Estimates, from a fitted model

Columns: ML-estimated formation enthalpy [eV per atom]; ML-estimated Debye characteristic temperature [K]
Al3P: -0.27 477
Bi1.92In0.08Te1.8384S1.1306I0.01: -0.25 162
Ni2S3: -0.43 401
Lu4Al23Ni6: -0.50 453
Ag17Sn4: -0.02 194
Cs9BS6: -1.25 116
MgTeO4 (No. 13): -1.88 556
BiS0.1Te0.9Br: -0.44 134